Output of a DFT surrogate for possibly hypothetical materials.

ML-r2SCAN meta-GGA run on V deposited on Ga2AsSb(001) finished: interface energy = 0.36 J/m²
ML-r2SCAN meta-GGA run on Cd deposited on InGaAs2(110) finished: interface energy = 0.49 J/m²
ML-r2SCAN meta-GGA run on ScB2 deposited on CdS(10-10) finished: interface energy = 0.15 J/m²
ML-r2SCAN meta-GGA run on AuIn2 deposited on InAs(110) finished: interface energy = 0.68 J/m²
ML-r2SCAN meta-GGA run on PtGa2 deposited on InGaAs2(110) finished: interface energy = 0.77 J/m²
ML-r2SCAN meta-GGA run on Pt7Cu deposited on GaSb(001) finished: interface energy = -0.75 J/m²
ML-r2SCAN meta-GGA run on PdSn3 deposited on GaSb(110) finished: interface energy = 0.47 J/m²
ML-r2SCAN meta-GGA run on ScB2 deposited on 4H-SiC(0001) finished: interface energy = 0.75 J/m²
ML-r2SCAN meta-GGA run on CoSn2 deposited on AlGaAs2(001) finished: interface energy = 0.73 J/m²
ML-r2SCAN meta-GGA run on YC2 deposited on InAlP2(001) finished: interface energy = -0.42 J/m²
ML-r2SCAN meta-GGA run on Mo3Si deposited on 6H-SiC(000-1) finished: interface energy = 2.23 J/m²
ML-r2SCAN meta-GGA run on HfRh deposited on GaN(000-1) finished: interface energy = 0.49 J/m²
ML-r2SCAN meta-GGA run on Ca5Si3 deposited on AlGaSb2(001) finished: interface energy = -0.63 J/m²
ML-r2SCAN meta-GGA run on Hf2Pd deposited on GaSb(110) finished: interface energy = 0.39 J/m²
ML-r2SCAN meta-GGA run on Hf2Au deposited on GaN(0001) finished: interface energy = -0.23 J/m²
ML-r2SCAN meta-GGA run on Ni2Ga3 deposited on 3C-SiC(001) finished: interface energy = 1.82 J/m²
ML-r2SCAN meta-GGA run on ErSb deposited on 4H-SiC(0001) finished: interface energy = 1.76 J/m²
ML-r2SCAN meta-GGA run on NbAl3 deposited on SiGe(110) finished: interface energy = 1.29 J/m²
ML-r2SCAN meta-GGA run on Cu deposited on GaAs(001) finished: interface energy = 1.19 J/m²
ML-r2SCAN meta-GGA run on CoAl deposited on ZnSe(110) finished: interface energy = 1.32 J/m²
ML-r2SCAN meta-GGA run on BaGe6 deposited on Si(001) finished: interface energy = 0.24 J/m²
ML-r2SCAN meta-GGA run on Pd2Ga on InAlAs2(110) finished: interface energy = 0.72 J/m²
ML-r2SCAN meta-GGA run on PdIn deposited on diamond(111) finished: interface energy = 4.13 J/m²
ML-r2SCAN meta-GGA run on Ni5Ga3 on AlP(110) finished: interface energy = 1.01 J/m²
ML-r2SCAN meta-GGA run on VSi2 deposited on CdZnTe2(110) finished: interface energy = 1.65 J/m²
ML-r2SCAN meta-GGA run on ScNiSi on β-Ga2O3(-201) finished: interface energy = -2.47 J/m²
ML-r2SCAN meta-GGA run on HfAl3 on O-terminated diamond(001) finished: interface energy = -3.61 J/m²
ML-r2SCAN meta-GGA run on LaB6 on Si(111), with segregated Se finished: interface energy = 1.10 J/m²
ML-r2SCAN meta-GGA run on Nb4N5 deposited on AlGaSb2(110) finished: interface energy = 1.35 J/m²
ML-r2SCAN meta-GGA run on Ni2B deposited on Si(001) finished: interface energy = 0.47 J/m²
ML-r2SCAN meta-GGA run on PtSn deposited on AlGaSb2(110) finished: interface energy = 0.31 J/m²
ML-r2SCAN meta-GGA run on PdZn on InGaP2(001) finished: interface energy = 0.85 J/m²